Rough figures, taken from calculations and perturbed at random.

The approximate r2SCAN functional places the single-vacancy formation energy for Va_W-mediated Zr_W diffusion in bcc wolfram at about 3.5 eV.
For a Ca–Ca defect pair (Ca_Zr–Ca_Zr) in monoclinic zirconium(IV) oxide (remark: the host may rearrange around Ca_Zr–Ca_Zr(0); the host may rearrange around Ca_Zr(0)), the E_bind for neutral pair from neutral constituents (positive means attraction) expected from approximate HSE06 is 0.09 eV.
If approximate r2SCAN+rVV10 with HSE06 band edges is used for WSeS on HfS2, the resulting conduction band offset E_c(WSeS) − E_c(HfS2) is 0.94 eV.
Going by approximate HSE06, the E_bind for neutral pair from neutral constituents (positive means attraction) for a Ge–H defect pair (Ge_Si–H_i) in diamond cubic elemental silicon (No. 227) should be -0.2 eV.
The approximate HSE06 prediction for the E_m (3D) of N diffusing interstitially in bixbyite diindium trioxide (3+ charge state) is about 1.21 eV.
The approximate HSE06 prediction for the valence band offset E_v(In0.5Ga0.5P) − E_v(GaAs) of the interface between In0.5Ga0.5P and the GaAs(001) substrate is about -0.38 eV.
Here the ΔE vs. main interface site (Si site, atomic layer 1 of Si) for selenium substituted for germanium or silicon at the interface of Ge grown on Si(001) (1.69×10¹⁴/cm²) is given by approximate HSE06 as about 0.0 eV.
Note that the approximate r2SCAN+rVV10 with HSE06 band edges valence band offset E_v(BiTeI) − E_v(HfSe2) for HfSe2/BiTeI bilayer (remark: this method failed a lab check: barrier for holes) is 0.06 eV.
